A fitted model's guesses for real and hypothetical materials (not calculations):

F₅H₇O₃S₃ (space group No. 14) by ML-r2SCAN+rVV10 shifted to the HSE06 gap => long-wavelength index of refraction 1.541
AgBr2Cl (space group Cm) by ML-r2SCAN+rVV10 shifted to the HSE06 gap => long-wavelength index of refraction 2.41